# Output of a DFT surrogate for materials that may not exist

With ML-r2SCAN, we obtain for the (001) surface of K3Nb6PoBr17 [C2/c] a S adsorption energy (r2SCAN) of 0.15 eV. Calculations on monoclinic CrIO4 [P2/c, No. 13] with ML-r2SCAN+U yield a predicted bandgap energy of 1.62 eV. Calculations on tetragonal Ag6SiO4(SO4) [I41/amd, No. 141] with ML-r2SCANh yield a predicted bandgap energy of 0.88 eV. Calculations on the (011) surface plane of monoclinic Ca3P14 [P21/c, No. 14] with ML-r2SCAN yield an ionization potential of 5.10 eV. With ML-HSE06 with spin–orbit coupling, we obtain for the In0.4375Ga0.5625As0.4375Sb0.5625–In0.6875Al0.3125As0.8125Sb0.1875 heterointerface on a (001) InP substrate (remark: this method failed a lab check) a conduction band offset (second layer relative to the first layer) of -0.07 eV. With ML-r2SCAN, we obtain for monoclinic Zr3Nb6Al4Ga2Cu8Au4 [C2, No. 5] a shear modulus of 74 GPa. With ML-r2SCAN, we obtain for tetragonal BaZn2Sn2 [P4/nmm, No. 129] (remark: without LO-TO splitting) a top zone-centre optical mode of 181 cm⁻¹. Calculations on a neutral Te vacancy in AgMnTe4 [C2/m] (Te-rich) with ML-r2SCAN+rVV10 yield a formation energy of 0.79 eV.